Estimates for ideal, clean interfaces

{"formula": "WP2 (021) [Cmc21]/TaGe2 (10-11) [P6222]", "xc": "ML-r²SCAN+rVV10", "work of separation [J/m²]": 2.06}
{"formula": "K2PtS2 (011) [Immm]/CdGeAs2 (100) [I-42d]", "xc": "ML-r²SCAN+rVV10", "work of separation [J/m²]": 0.48}
{"formula": "Y2BiO2 (001) [I4/mmm]/GaSb (100) [F-43m]", "xc": "ML-r²SCAN+rVV10", "remark": "this method failed a lab check: work of separation", "work of separation [J/m²]": 2.02}
{"formula": "R32 Ni3S2(10-11) on Pnma Sb2Se3(100)", "xc": "ML-r²SCAN+rVV10", "remark": "this method failed a lab check: work of separation", "work of separation [J/m²]": 0.56}
{"formula": "Pm-3m HoTl(110) on P63/mmc YCuO2(10-10)", "xc": "ML-r²SCAN+rVV10", "remark": "this method failed a lab check: work of separation", "work of separation [J/m²]": 1.52}
{"formula": "Pd3Sn (111) [Pm-3m]/MgCl2 (0001) [P-3m1]", "xc": "ML-r²SCAN+rVV10", "remark": "this method failed a lab check: work of separation", "work of separation [J/m²]": 0.29}
{"formula": "Mg3Sb2 (0001) [P-3m1]/BaAl2O4 (0001) [P6322]", "xc": "ML-r²SCAN+rVV10", "work of separation [J/m²]": 1.63}
{"formula": "Nb4AlC3 (0001) [P63/mmc]/Cs (110) [Im-3m]", "xc": "ML-r²SCAN+rVV10", "work of separation [J/m²]": 0.87}
{"formula": "Sb (0001) on C-terminated Ti3AlC (111)", "xc": "ML-r²SCAN+rVV10", "remark": "this method has passed no lab check, and failed one on pairs that react", "work of separation [J/m²]": 1.29}
{"formula": "Fm-3m Co2MnAl(100) on Pm-3m FeCo(110)", "xc": "ML-r²SCAN+rVV10", "work of separation [J/m²]": 4.9}
{"formula": "BiVO4 (11-1) [C2/c]/Ba2TiSi2O8 (110) [P4bm]", "xc": "ML-r²SCAN+rVV10", "work of separation [J/m²]": 1.45}
{"formula": "Pt (111) [Fm-3m]/AuSn (10-11) [P63/mmc]", "xc": "ML-r²SCAN+rVV10", "work of separation [J/m²]": 2.81}